Surrogate-model predictions

According to ML-predicted r²SCAN+rVV10, Mg(0001) on YB-ended YB2(11−21) (aluminium diboride structure) (remark: this method has passed no lab check, and failed one on pairs that react) has a work of separation of 1.8 J/m².
At the ML-predicted r²SCAN+rVV10 level, Pnnm NiSb₂ (101) deposited on R3̄m CuRhO₂ (101̄4) (remark: this method failed a lab check: work of separation) shows a work of separation of 1.6 J/m².
At the ML-predicted r²SCAN+rVV10 level, Fm3̄m Co₂MnAl (100) deposited on Pm3̄m Ca₃SnO (110) (remark: this method failed a lab check: work of separation) shows a work of separation of 1.5 J/m².
According to ML-predicted r²SCAN+rVV10, Immm Ti₃B₄ (001) deposited on Pm3̄m Na₃OCl (110) (remark: this method failed a lab check: work of separation) has a work of separation of 1.2 J/m².
At the ML-predicted r²SCAN+rVV10 level, Hf(0001) on Ni2B(112) (CuAl2 structure) (remark: this method has passed no lab check, and failed one on pairs that react) shows a work of separation of 5 J/m².
According to ML-predicted r²SCAN+rVV10, P-3m1 TiS2(0001) on Fm-3m PbS(100) has a work of separation of 0.5 J/m².
At the ML-predicted r²SCAN+rVV10 level, Imm2 Cu2SnTe3(101) on P63/mmc AlTi4N3(0001) shows a work of separation of 3 J/m².
At the ML-predicted r²SCAN+rVV10 level, C2/m TaAs₂ (101̄) deposited on P6₃mc CdSe (101̄0) (remark: this method failed a lab check: work of separation) shows a work of separation of 0.6 J/m².
At the ML-predicted r²SCAN+rVV10 level, P6₃/mmc Co (0001) deposited on Fm3̄m TaC (100) shows a work of separation of 3.1 J/m².
According to ML-predicted r²SCAN+rVV10, P6₃/mmc Hf (0001) deposited on P4₂/mnm Bi₂MgO₆ (101) (remark: this method failed a lab check: work of separation) has a work of separation of 8.8 J/m².
At the ML-predicted r²SCAN+rVV10 level, C2/m Sr₂Ru₃O₁₀ (100) deposited on P6₃mc GaN (0001)A (remark: this method failed a lab check: work of separation) shows a work of separation of 1.7 J/m².
According to ML-predicted r²SCAN+rVV10, Pm-3m LaSn3(100) on P4/mmm FePt(101) has a work of separation of 2.7 J/m².
According to ML-predicted r²SCAN+rVV10, P4/mmm MnAl (201) deposited on Im3̄m Li (110) has a work of separation of 1.9 J/m².
According to ML-predicted r²SCAN+rVV10, I4/mmm Pt₂Si (101) deposited on Pnma SrH₂ (100) (remark: this method failed a lab check: work of separation) has a work of separation of 2.1 J/m².
According to ML-predicted r²SCAN+rVV10, Pm3̄m ScRh₃ (100) deposited on Fm3̄m Ir (110) has a work of separation of 5 J/m².
At the ML-predicted r²SCAN+rVV10 level, Fm-3m PtIn2(111) on P6/mmm FeSn(10-10) shows a work of separation of 1.5 J/m².
At the ML-predicted r²SCAN+rVV10 level, Pm3̄m SrHg (100) deposited on C2/c Cu₆Sn₅ (001) shows a work of separation of 1.7 J/m².
At the ML-predicted r²SCAN+rVV10 level, Fm-3m Co2MnSn(110) on Cmcm NaAlF4(010) (remark: this method failed a lab check: work of separation) shows a work of separation of 0.3 J/m².
At the ML-predicted r²SCAN+rVV10 level, Ibam SiSe₂ (110) deposited on C2/m Al₂O₃ (100) shows a work of separation of 0.2 J/m².
At the ML-predicted r²SCAN+rVV10 level, Sr-terminated SrZrO₃ (010) (orthorhombic perovskite type) with an Al₃Sc (111) overlayer (remark: this method failed a lab check: a work of adhesion's change between two substrates) shows a work of separation of 1.1 J/m².
At the ML-predicted r²SCAN+rVV10 level, Fm3̄m Fe₃Al (100) deposited on P6̄m2 MoP (101̄1) shows a work of separation of 3.8 J/m².
According to ML-predicted r²SCAN+rVV10, Fm3̄m DyH₂ (111) deposited on Pm3̄m HoTl (100) has a work of separation of 1.7 J/m².
According to ML-predicted r²SCAN+rVV10, Pnma P₂O₅ (100) deposited on R3̄ BaSnF₆ (011̄2) has a work of separation of 0.5 J/m².
At the ML-predicted r²SCAN+rVV10 level, R3̄c Ga₂O₃ (0001) deposited on R3̄ ZnTiO₃ (0001) shows a work of separation of 2.3 J/m².